Approximate values: calculated results with some random noise added.

The approximate r2SCAN+rVV10 with HSE06 band edges value of the valence band step from NiTiO$_3$ to Na$_2$Te for a film of antifluorite Na$_2$Te(111) on rhombohedral NiTiO$_3$(0001) is 0.72 eV.
Based on approximate r2SCAN+rVV10 with HSE06 band edges, the valence band step from AlSb to RbNdS$_2$ for a film of rhombohedral RbNdS$_2$(10-14) on zinc-blende AlSb(110) (remark: 4f levels left out) is estimated at -1.58 eV.
In approximate r2SCAN+rVV10 with HSE06 band edges, the valence band step from GaSb to CaMg$_2$As$_2$ associated with P-3m1 CaMg2As2(0001) on F-43m GaSb(111)A is -0.9 eV.
Q: What is the approximate r2SCAN+rVV10 with HSE06 band edges valence band step from Mg$_3$P$_2$ to Rb$_2$O for Fm-3m Rb2O(110) on Ia-3 Mg3P2(110)? A: about 0.18 eV.
The predicted valence band step from CaMg$_2$Sb$_2$ to Si for a film of cubic Si(100) on trigonal CaMg$_2$Sb$_2$(0001), using approximate r2SCAN+rVV10 with HSE06 band edges, is about 0.06 eV.
For a film of tetragonal ZrO$_2$(001) on columbite CaNb$_2$O$_6$(010), the approximate r2SCAN+rVV10 with HSE06 band edges valence band step from CaNb$_2$O$_6$ to ZrO$_2$ is -0.16 eV.
Our approximate r2SCAN+rVV10 with HSE06 band edges estimate of the valence band step from InN to SiSe$_2$ for a film of orthorhombic SiSe$_2$(010) on hexagonal InN(11-20) is about -1.2 eV.
With exchange and correlation described by approximate r2SCAN+rVV10 with HSE06 band edges, the valence band step from Cs$_2$ZrCl$_6$ to Cu$_2$MgSiS$_4$ for a film of wurtz-stannite Cu$_2$MgSiS$_4$(010) on vacancy-ordered double perovskite Cs$_2$ZrCl$_6$(111) is about 2.11 eV.
[approximate r2SCAN+rVV10 with HSE06 band edges] The valence band step from Sb$_2$S$_3$ to ZnSb for a film of orthorhombic ZnSb(100) on orthorhombic Sb$_2$S$_3$(101) is about 1.55 eV.
Turning to a film of tetragonal BAsO$_4$(100) on tetragonal NiF$_2$(110), the approximate r2SCAN+rVV10 with HSE06 band edges valence band step from NiF$_2$ to BAsO$_4$ amounts to about -1.57 eV.
Turning to a film of cubic YNiBi(110) on fluorite ThO$_2$(110), the approximate r2SCAN+rVV10 with HSE06 band edges valence band step from ThO$_2$ to YNiBi amounts to about 4.12 eV.
Based on approximate r2SCAN+rVV10 with HSE06 band edges, the valence band step from BaAgSb to YOF for a film of rhombohedral YOF(0001) on hexagonal BaAgSb(0001) is estimated at -6.48 eV.
Applied to a film of cubic Cs$_2$TeBr$_6$(100) on tetragonal PtS(101), approximate r2SCAN+rVV10 with HSE06 band edges gives the valence band step from PtS to Cs$_2$TeBr$_6$ as about -1.46 eV.
As for F-43m InP(110) on R-3c TeO3(11-20), the valence band step from TeO$_3$ to InP with approximate r2SCAN+rVV10 with HSE06 band edges comes out at about 2.41 eV.
Property: valence band step from YAlO$_3$ to CdCN$_2$; system: a film of rhombohedral CdCN$_2$(01-12) on orthorhombic YAlO$_3$(001); approximate r2SCAN+rVV10 with HSE06 band edges value: about 1.91 eV.
